Machine-learning estimates, not calculations

## MoC(10$\bar{1}$0) grown on InAs(110)
ML-predicted r2SCAN+rVV10 results
remark: this method failed a lab check: work of separation
work of separation: 1.63 J/m²

## CuTe(001) grown on BaO(100)
ML-predicted r2SCAN+rVV10 results
remark: this method failed a lab check: work of separation
work of separation: 0.34 J/m²

## MgCu$_2$(100) grown on Ba$_2$HfS$_4$(001)
ML-predicted r2SCAN+rVV10 results
remark: this method failed a lab check: work of separation
work of separation: 1.34 J/m²

## HfTe$_2$(0001) grown on TlBiTe$_2$(0001)
ML-predicted r2SCAN+rVV10 results
remark: this method failed a lab check: work of separation
work of separation: 0.27 J/m²